Surrogate-model predictions

Crystal	Symmetry	Case	Theory	Eb (isolated defects minus complex) for Li_{Al}^- + Cl_{i}^+ → (Li_{Al}–Cl_{i})^0 [eV]
alpha-Al2O3	R-3c	Li_{Al}-Cl_{i} complex	surrogate hybrid DFT (HSE06)	2.07